# Machine-learning estimates for known or invented materials (not simulated directly)

Within ML-r²SCAN, Pd4Sc (I4/mmm, No. 139) is found to have a plasma frequency of 4.44 eV.

Ca8Mg14Sb6Te (Cmcm) was studied in ML-r²SCAN, where its predicted band gap equals 0.00 eV.

Within ML-r2SCAN+rVV10 with HSE06 band edges, YbSi2(11-21)/Y2Ti2O7(100) (remark: this method failed a lab check) is found to have an electron barrier of 0.53 eV.

Within ML-r2SCAN+rVV10 with HSE06 band edges, 1L-PdS2 supported on VN(100) (remark: this method failed a lab check) is found to have an electron barrier of 0.43 eV.

Within ML-r²SCAN, Sc4SbNb3O16 (Pmm2, No. 25) is found to have a static permittivity of 46.7.

TiPtCa2Si2O10 (Pc, No. 7) was studied in ML-r2SCANh, where its predicted band gap equals 2.62 eV.

Si3Nb3Ru2 (Immm, No. 71) was studied in ML-r²SCAN, where its plasma frequency equals 3.60 eV.

Nb2TaLiNa2O6 (R3m, No. 160) was studied in ML-r2SCANh (remark: without LO-TO splitting), where its top optical phonon equals 717 cm-1.

Within an ML model of a dielectric-dependent hybrid+SOC, β-Al0.75Ga1.25O3/β-AlIn0.5Ga0.5O3 on β-Ga2O3(010) (remark: this method failed a lab check) is found to have an electron barrier from the first layer into the second of -0.74 eV.

Within an ML model of a dielectric-dependent hybrid+SOC, a β-Al1.25In0.5Ga0.25O3/β-Al1.25Ga0.75O3 heterostructure, coherently strained to (010)-oriented β-Al0.75Ga1.25O3 (remark: this method failed a lab check) is found to have a hole barrier from the first layer into the second of -0.03 eV.

amorphous W0.51Y0.33Zn0.16O1.644N0.361 was studied in ML-r2SCAN+rVV10 (remark: a learned potential made the glass), where its formation energy equals -2.43 eV/atom.

Ti3SnPb4O12 (I4mm, No. 107) was studied in ML-r²SCAN (remark: without LO-TO splitting), where its top optical phonon equals 802 cm-1.

Within ML-r²SCAN, amorphous (SiO2)0.87(Al2O3)0.09(La2O3)0.04 (remark: a learned potential made the glass) is found to have a formation energy of -3.00 eV/atom.

Within ML-r2SCAN with HSE06 band edges, the point defect H_{i} in NbScO3 (R3c, No. 161) (Δμ at the growth limit of lowest defect ΔHf) (remark: further charges may be stable) is found to have a formation energy with Fermi level in mid gap of 1.44 eV.

Within ML-r²SCAN, GaSr3N3 (R3m, No. 160) is found to have a shear modulus of 35.7 GPa.

amorphous Na58N42 (density 3.317 g/cm³) was studied in ML-r²SCAN (remark: a learned potential made the glass), where its static dielectric constant equals 13.0.

Within ML-r2SCAN with HSE06's shift, amorphous (WO3)0.81(B2O3)0.19 (remark: a learned potential made the glass; this method failed a lab check) is found to have a predicted Tauc gap of 4.08 eV.

Within ML-r2SCAN+rVV10, the neutral point defect v_{S} in AgHoSeS (P3m1, No. 156) (sulfur-rich environment) is found to have a defect formation energy of 2.99 eV.

Within ML-r²SCAN, Ac2Al3In3O12 (R3) is found to have a mean electron mass of 0.35 m_e.

Cd3Na2S6 (Cm, No. 8) was studied in ML-r2SCAN+rVV10 (remark: without LO-TO splitting), where its top optical phonon equals 464 cm-1.

Within ML-HSE06+SOC, a Si0.96875Ge0.03125/Si0.875Ge0.125 heterostructure, coherently strained to (001)-oriented Si0.5Ge0.5 (remark: this method failed a lab check) is found to have a hole barrier from the first layer into the second of -0.04 eV.

Within ML-r²SCAN, CdSrOTe (P3m1, No. 156) is found to have an energy of formation of -1.72 eV/atom.

Au2Cu4Hf2SrS8 (P1, No. 1) was studied in ML-r2SCAN+rVV10, where its mean electron mass equals 0.65 m_e.

CoNi2Pt8 (C2/m) was studied in ML-r²SCAN, where its phonon-limited resistivity at 300 K equals 18.4 μΩ cm.

the HfIn2O5(001) surface (I41/amd, No. 141) was studied in ML-r²SCAN, where its ionization energy equals 6.92 eV.

The point defect Se_{Sb} in Ba4Sb6O19 (I23, No. 197) was studied in ML-HSE (remark: further charges may be stable), where its transition level above valence band (+1/0) equals 1.41 eV.

TiZr on amorphous SiO2 was studied in ML-r²SCAN (remark: a learned potential made the glass), where its unrelaxed work of separation equals 3.38 J/m².

a-HfO2 with a largely disordered Al3C metal gate was studied in ML-r²SCAN (remark: a learned potential made the glass), where its unrelaxed work of separation equals 2.46 J/m².

Within ML-r2SCAN+rVV10 with HSE06 band edges, Ag(100)/Sr2GeSe4(100) (remark: this method failed a lab check) is found to have an electron barrier of 0.64 eV.

an AlAs0.6875P0.3125/In0.0625Ga0.9375As0.875P0.125 heterostructure, coherently strained to (110)-oriented Al0.1875Ga0.8125As was studied in ML-HSE06+SOC (remark: this method failed a lab check), where its electron barrier from the first layer into the second equals -0.02 eV.

Ba4Sb2O(001) on Cu2CdSnS4(001) was studied in ML-r2SCAN+rVV10 (remark: this method failed a lab check), where its work of separation equals 0.95 J/m².

the InZn3Ti2(10-10) surface (P-3m1, No. 164) was studied in ML-r²SCAN, where its surface energy equals 1.48 J/m2.